Estimated by a model fitted to DFT

Within surrogate r2SCAN+rVV10, P-3m1 SnSe2(0001) on P-3m1 MgAl2C2(0001) is found to have a work of separation of 0.7 J m⁻².
P-6m2 ZrTe(10-11) on I-42d SiO2(001) was studied in surrogate r2SCAN+rVV10 (remark: this method failed a lab check: work of separation), where its work of separation equals 2.4 J m⁻².
Within surrogate r2SCAN+rVV10, L12 Ni₃Si (100)/cubic GaAs (100) (remark: this method failed a lab check: work of separation) is found to have a work of separation of 3 J m⁻².
Within surrogate r2SCAN+rVV10, cubic CdTe (110)/antifluorite K₂Te (110) is found to have a work of separation of 0.4 J m⁻².
Fd-3m MgIn2S4(100) on Pm-3m Sr3BiN(110) was studied in surrogate r2SCAN+rVV10, where its work of separation equals 1.4 J m⁻².
Within surrogate r2SCAN+rVV10, Fm-3m Ac(100) on P63mc PbI2(0001) [4H polytype] (remark: this method failed a lab check: work of separation) is found to have a work of separation of 1 J m⁻².
tetragonal FePd (001)/rhombohedral NaRhO₂ (0001) was studied in surrogate r2SCAN+rVV10 (remark: this method failed a lab check: work of separation), where its work of separation equals 1 J m⁻².
Within surrogate r2SCAN+rVV10, orthorhombic Sr₂Sn (100)/rhombohedral KPrO₂ (101̄4) is found to have a work of separation of 0.5 J m⁻².
Within surrogate r2SCAN+rVV10, fcc Ac (111)/hexagonal Al₅C₃N (0001) (remark: this method failed a lab check: work of separation) is found to have a work of separation of 1.2 J m⁻².
orthorhombic KAuO₂ (001)/rhombohedral Ba₂BiSbO₆ (0001) was studied in surrogate r2SCAN+rVV10, where its work of separation equals 0.6 J m⁻².
Within surrogate r2SCAN+rVV10, I4/mmm TiAl3(001) on Fd-3m YPt2(100) is found to have a work of separation of 4 J m⁻².
Within surrogate r2SCAN+rVV10, trigonal Ni₂In₃ (0001)/tetragonal TiAl (101) is found to have a work of separation of 2.4 J m⁻².
Within surrogate r2SCAN+rVV10, Im-3m W(110) on Fm-3m HfB12(100) is found to have a work of separation of 5.3 J m⁻².
Within surrogate r2SCAN+rVV10, fcc Co (110)/cubic Mo₃Ga (111) is found to have a work of separation of 5 J m⁻².
rhombohedral SrSn₂As₂ (0001)/post-perovskite CaPtO₃ (010) was studied in surrogate r2SCAN+rVV10 (remark: this method failed a lab check: work of separation), where its work of separation equals 0.8 J m⁻².
Within surrogate r2SCAN+rVV10, tetragonal Zr₃Te (100)/cubic LaPb₃ (100) is found to have a work of separation of 1.8 J m⁻².